Estimates for ideal, clean interfaces

{"compound": "MgB2(10-11)/PrCd(110) stack", "method": "ML-r²SCAN+rVV10", "work of separation [J/m²]": 2.08}